{"formula": "Hf10Th5B3P9", "sg": "P4/mmm", "case": "(100) surface", "xc": "ML-r²SCAN", "E_vac − E_F [eV]": 3.59}
{"formula": "Al2Po5", "sg": "P21212", "xc": "ML-r2SCANh", "static dielectric constant κ": 21.6}